IrAlS [Pca21, no. 29], for T = 300 K by ML-r2SCAN → κ_lat without phonon-isotope scattering 19.3 W/(m K)
TmYO2Cl2 [P3m1, no. 156], temperature: 300 by ML-r2SCAN → directionally averaged lattice thermal conductivity κl at 300 K for a monoisotopic composition (Peierls–Boltzmann equation, r2SCAN) 11.5 W/(m K)
BaMg2Se3 [Immm, no. 71], for T = 300 K by ML-r2SCAN → κ_lat without phonon-isotope scattering 2.27 W/(m K)
HfGe2O6 [C2/c] by ML-r2SCAN → directionally averaged lattice thermal conductivity κl at 300 K for a monoisotopic composition (Peierls–Boltzmann equation, r2SCAN) 4.1 W/(m K)